Estimated by a model fitted to DFT

ML-estimated r2SCAN+rVV10 gives a Co2MnGe(100) (Fm-3m)/PdSe2(001) (Pbca) stack (remark: this method failed a lab check: work of separation) a separation work of 2.25 J/m^2.

ML-estimated r2SCAN+rVV10 predicts that Im-3m Fe(110) on P-3m1 NiTe2(0001) has a separation work of 2.19 J/m^2.

ML-estimated r2SCAN+rVV10 gives RuAl(110) on TaN-ended Ta2N(−12−11) (ε-Fe2N structure) (remark: this method has passed no lab check, and failed one on pairs that react) an ideal work of separation (W_sep) of 4.39 J/m^2.

ML-estimated r2SCAN+rVV10 gives a ZnGa2O4(110) (Fd-3m)/K2Te(110) (Fm-3m) stack a separation work of 0.93 J/m^2.